## monoclinic intermetallic Y<sub>2</sub>Ni<sub>7</sub> (space group C2/m, no. 12)
ML-r2SCAN results
plasma frequency: 2.94 eV

## monoclinic zirconium copper selenide ZrCuSe<sub>4</sub> (space group P2/m, no. 10)
ML-r2SCAN+rVV10 results
plasma frequency: 2.97 eV

## tetragonal intermetallic Sr<sub>2</sub>CuPt<sub>3</sub>In<sub>4</sub> (space group P-4m2, no. 115)
ML-r2SCAN results
plasma frequency: 4.68 eV

## tetragonal intermetallic CaAl (space group P4<sub>2</sub>/m, no. 84)
ML-r2SCAN results
plasma frequency: 2.16 eV

## tetragonal magnesium ruthenium germanide MgRuGe<sub>4</sub> (space group I4/mcm, no. 140)
ML-r2SCAN results
plasma frequency: 2.21 eV

## rhombohedral intermetallic MgNiLiGa (space group R3m, no. 160)
ML-r2SCAN results
plasma frequency: 6.54 eV

## orthorhombic intermetallic Hf<sub>2</sub>Pd (space group Cmcm, no. 63)
ML-r2SCAN results
plasma frequency: 3.96 eV

## GdY15Ta2Zn4In8 (space group R3m)
ML-r2SCAN results
plasma frequency: 1.72 eV